Estimates, from a fitted model

Columns: ML-estimated hardness [gigapascals]; ML-estimated volume per atom V₀ [Å³]; ML-estimated Debye temperature [K]; ML-estimated thermal conductivity [W/(m K)]
K3CaRh5O10, 7.5 12.68 380 3.98
FeEr2S4, 3.4 22.3 280 1.94
RbHg3B3O7Cl2, 2.3 15.85 220 1.34
HfTiPd4, 3.9 15.76 270 18.6
Cs9Al2Sb5, 1.1 43.9 110 0.479
Mg0.92Sr0.08O [Fm-3m], 9 10.00 810 10.0
Ta1.41Co11.59, 5.4 11.69 420 32.7
Ce2YNbO7, 8 13.99 430 1.25